CoCr2SeS3 (C2/c) by ML-r2SCAN, without spin-orbit coupling, over all directions → electron effective mass m* 3.4 m0
N20H24As2Cl2O4S4 (P-1) by ML-r2SCAN+rVV10 → electron effective mass m* 3.1 m0
CsKLiI3 (Cmcm) by ML-r2SCAN+rVV10 → electron effective mass m* 0.37 m0
Rb6ZrTi7S2Cl2O24 (P-43m) by ML-r2SCAN → electron effective mass m* 5.5 m0
Bi6ScSb3O18 (P1) by ML-r2SCAN → electron effective mass m* 0.86 m0
Li6Mo2Te3Se4 (R3m) by ML-r2SCAN+rVV10 → electron effective mass m* 1.69 m0
EuGeSbO6 (P312) by ML-r2SCAN → electron effective mass m* 10.6 m0
CsMgCuGeS4 (P2/c) by ML-r2SCAN+rVV10 → electron effective mass m* 0.66 m0
CaCrGeO5 (P-1) by ML-r2SCAN+U → electron effective mass m* 1.82 m0
Li7O3F (P-3m1) by ML-r2SCAN → electron effective mass m* 0.65 m0
Sn2TeS3 (C2/m) by ML-r2SCAN+rVV10 → electron effective mass m* 0.48 m0
La2WO6 (P2/c) by ML-r2SCAN → electron effective mass m* 4.3 m0
KNaHf2Au2O6 (P2) by ML-r2SCAN → electron effective mass m* 0.85 m0
C12H14N2O2 (P-1) by ML-HSE06 with spin-orbit coupling where it matters, over all directions → electron effective mass m* 3.8 m0
C21H16ClBrO (Fdd2) by ML-r2SCAN+rVV10 → electron effective mass m* 6.4 m0
YTa3N6 (P21/m) by ML-r2SCAN → electron effective mass m* 0.73 m0
Na2CdBr4 (P6_3/mmc) by ML-r2SCAN+rVV10 → electron effective mass m* 0.41 m0
In3Cu6As9O28 (P4212) by ML-r2SCAN+rVV10 → electron effective mass m* 1.09 m0
NH4Ga(HCO2)Cl2 (C2/c) by ML-r2SCAN+U+rVV10 → electron effective mass m* 0.83 m0
YInV2O8 (I-4m2) by ML-r2SCAN → electron effective mass m* 1.38 m0
CaCl2·4H2O (P2_1/c) by ML-r2SCAN+rVV10 → electron effective mass m* 0.47 m0
RbLuSe2 (R-3m) by ML-r2SCAN+rVV10 → electron effective mass m* 0.48 m0
SrBiCuS3 (Pnma) by ML-r2SCAN → electron effective mass m* 0.61 m0
Ra8As5Br (C2) by ML-r2SCAN+rVV10 → electron effective mass m* 0.29 m0